Machine-learning estimates, not calculations

a film of TiSi$_{2}$(010) [Cmcm] on V(100) [Im$\bar{3}$m] was studied in ML-estimated r2SCAN+rVV10, where its work of interfacial separation equals 4.5 J/m^2.
a film of ZrTe$_{5}$(021) [Cmcm] on BaSb$_{2}$O$_{6}$(10$\bar{1}$1) [P$\bar{3}$1m] was studied in ML-estimated r2SCAN+rVV10 (remark: this method failed a lab check: work of separation), where its work of interfacial separation equals 0.2 J/m^2.
Im-3m Mo(111) on P6/mmm YSi2(10-10) was studied in ML-estimated r2SCAN+rVV10, where its work of interfacial separation equals 4.1 J/m^2.
Pm-3m YPd3(100) on Fm-3m ErSb(100) was studied in ML-estimated r2SCAN+rVV10, where its work of interfacial separation equals 2.4 J/m^2.
Within ML-estimated r2SCAN+rVV10, Im-3m V(100) on F-43m CdTe(100) (remark: this method failed a lab check: work of separation) is found to have a work of interfacial separation of 2 J/m^2.
Within ML-estimated r2SCAN+rVV10, a film of YCo$_{5}$(10$\bar{1}$0) [P6/mmm] on V$_{3}$Sb(100) [Pm$\bar{3}$n] is found to have a work of interfacial separation of 4.5 J/m^2.
Within ML-estimated r2SCAN+rVV10, a film of LaAsTe(001) [Pnma] on Sr$_{3}$GaN$_{3}$(0001) [P6$_{3}$/m] is found to have a work of interfacial separation of 1.1 J/m^2.
Within ML-estimated r2SCAN+rVV10, a film of CuAlS$_{2}$(101) [I$\bar{4}$2d] on Ba$_{3}$Nb$_{2}$O$_{8}$(01$\bar{1}$2) [R$\bar{3}$m] is found to have a work of interfacial separation of 1.2 J/m^2.
a film of TiGe$_{2}$(111) [Fddd] on PbTiO$_{3}$(100) [P4mm] was studied in ML-estimated r2SCAN+rVV10 (remark: this method failed a lab check: work of separation), where its work of interfacial separation equals 0.7 J/m^2.
Pm-3n W(100) on Pm-3m ScPt3(100) was studied in ML-estimated r2SCAN+rVV10, where its work of interfacial separation equals 5.2 J/m^2.
Within ML-estimated r2SCAN+rVV10, a film of PtSb(10$\bar{1}$0) [P6$_{3}$/mmc] on ScVO$_{4}$(101) [I4$_{1}$/amd] (remark: this method failed a lab check: work of separation) is found to have a work of interfacial separation of 0.5 J/m^2.
Fm-3m Pt(110) on Pm-3m ZrRu(110) was studied in ML-estimated r2SCAN+rVV10, where its work of interfacial separation equals 4.9 J/m^2.